Calculated results with some random noise added

Formula & Symmetry & System & Method & Remark & Binding energy (positive if they attract) (S_O(+2) + F_i(0) → S_O–F_i(+2)) [eV] \\
\hline
monoclinic HfO2 & P21/c & S on O's site next to interstitial F & approximate HSE & S_O–F_i can rearrange into a lower defect; the host may rearrange around F_i(0); F_i can rearrange into a lower defect & 2.37 \\